Estimates for ideal, clean interfaces

crystal; method; work of separation [J/m²]
monoclinic Ta6S(001) with a cubic YNi2(110) overlayer; ML-predicted r2SCAN+rVV10; 4.33